compound & space group & case & functional & remark & result \\
\hline
CdSnP$_{2}$ (cadmium tin phosphide) & I$\bar{4}$2d, #122 & P vacancy (V$_{\mathrm{P}}$) & ML-r2SCAN with HSE06 band edges & further charges may be stable & acceptor ionization energy (-/0) 0.82 eV \\
ordered Ga$_{0.25}$Al$_{0.75}$P & P$\bar{4}$3m, #215 & - & ML-HSE & - & electronic part of the relative permittivity (ε$_{el}$) 7.71 \\